Surrogate-model predictions

Q: What does ML-predicted r2SCAN+rVV10 give for P63mc MoN(11-20) on I4/mcm Pt3Ge(101)?
A: The work per unit area to separate the interface into two free surfaces is 3.21 J/m².

Q: What does ML-predicted r2SCAN+rVV10 give for tetragonal IrO2(100) with an orthorhombic BaAg2(112) overlayer?
A: The work per unit area to separate the interface into two free surfaces is 2.73 J/m².

Q: What does ML-predicted r2SCAN+rVV10 give for cubic YPt2(110) with a tetragonal Nb5Te4(110) overlayer?
A: The work per unit area to separate the interface into two free surfaces is 1.55 J/m².

Q: What does ML-predicted r2SCAN+rVV10 give for orthorhombic SrCaGe(100) with a cubic V(100) overlayer (remark: this method failed a lab check: work of separation)?
A: The work per unit area to separate the interface into two free surfaces is 1.34 J/m².

Q: What does ML-predicted r2SCAN+rVV10 give for hexagonal TlInS2(0001) with a tetragonal La2Pd2O5(100) overlayer?
A: The work per unit area to separate the interface into two free surfaces is 0.47 J/m².

Q: What does ML-predicted r2SCAN+rVV10 give for tetragonal Hf3Ge(110) with a cubic AuZn(110) overlayer?
A: The work per unit area to separate the interface into two free surfaces is 3.86 J/m².

Q: What does ML-predicted r2SCAN+rVV10 give for rhombohedral KErTe2(10-14) with a cubic Nb(100) overlayer (remark: this method failed a lab check: work of separation)?
A: The work per unit area to separate the interface into two free surfaces is 1.64 J/m².

Q: What does ML-predicted r2SCAN+rVV10 give for cubic TmTl(111) with a cubic PtSn2(110) overlayer?
A: The work per unit area to separate the interface into two free surfaces is 2.02 J/m².

Q: What does ML-predicted r2SCAN+rVV10 give for Pm-3m LaZn(110) on Immm LiC(101) (remark: this method failed a lab check: work of separation)?
A: The work per unit area to separate the interface into two free surfaces is 1.11 J/m².

Task: estimate the ML-predicted r2SCAN+rVV10 result for a Cu(001)/rock salt-type TiN(110) stack (remark: this method has passed no lab check, and failed one on pairs that react).
Answer: reversible work per unit area to separate the interface into two free surfaces 2.89 J/m²

Q: What does ML-predicted r2SCAN+rVV10 give for Fm-3m K2S(111) on Pnma YAlO3(110)?
A: The work per unit area to separate the interface into two free surfaces is 1.11 J/m².

Task: estimate the ML-predicted r2SCAN+rVV10 result for cubic Pt(111) with a cubic TbTe(100) overlayer.
Answer: work per unit area to separate the interface into two free surfaces 2.92 J/m²

Task: estimate the ML-predicted r2SCAN+rVV10 result for hexagonal TaGe2(10-10) with a tetragonal Fe2B(001) overlayer.
Answer: work per unit area to separate the interface into two free surfaces 3.64 J/m²

Q: What does ML-predicted r2SCAN+rVV10 give for R32 Ni3Se2(10-11) on I4/mmm Ba2ZrO4(001) (remark: this method failed a lab check: work of separation)?
A: The work per unit area to separate the interface into two free surfaces is 0.91 J/m².

Task: estimate the ML-predicted r2SCAN+rVV10 result for Fm-3m YP(100) on Fm-3m Au(110).
Answer: work per unit area to separate the interface into two free surfaces 1.66 J/m²

Q: What does ML-predicted r2SCAN+rVV10 give for Pm-3m Ti3AlN(100) on P63/mmc InSe(0001) (remark: this method failed a lab check: work of separation)?
A: The work per unit area to separate the interface into two free surfaces is 1.33 J/m².